Surrogate-model predictions:

With ML-r2SCAN meta-GGA, we obtain for CrHf15N8 (Imm2) a DOS(EF) of 0.371 per eV per atom.
Calculations on SrCuGe2 (P21/m) with ML-r2SCAN meta-GGA yield a hyperbolic bandwidth of 0.051 eV.
With ML-r2SCAN meta-GGA, we obtain for orthorhombic Ba2SiN2 (Cmce) a Poisson coefficient of 0.329.
Calculations on tetragonal CuAu5Ti4 (I4) with ML-r2SCAN meta-GGA yield a smallest eigenvalue of the unscreened plasma frequency tensor of 2.09 eV.
Calculations on monoclinic AlCrTe4 (P2/m) with ML-r²SCAN+rVV10 yield a C33 of 56 GPa.
Calculations on orthorhombic Zn5Cu4La2 (Fmmm) with ML-r2SCAN meta-GGA yield a volumetric mass density of 7.40 g/cm3.
With ML-r2SCAN meta-GGA, we obtain for orthorhombic Cd2SnS3 (Imm2) a first-moment Debye temperature of 299 K.
With ML-r2SCAN meta-GGA, we obtain for Sc2Nb2InCo4Au2 (P-3) a C33 of 208 GPa.
Calculations on Pd8Ni2Ga (C2/m) with ML-r2SCAN meta-GGA yield a reflectivity for light of wavelength 650 nm of 68.3 %.
Calculations on orthorhombic Mg10Ge3O14F4 (Pnnm) with ML-r2SCAN meta-GGA yield a DOS effective mass md* of the conduction band of 0.44 mₑ.
Calculations on Sc28Zn7Co15Si2Ir10 (Cm) with ML-r2SCAN meta-GGA yield a tensile modulus of 134 GPa.
Calculations on a neutral O-site vacancy in orthorhombic Ca4O4Se3 (Amm2) (oxygen-rich environment) with ML-r2SCAN meta-GGA yield a formation energy of the unrelaxed defect of 3.04 eV.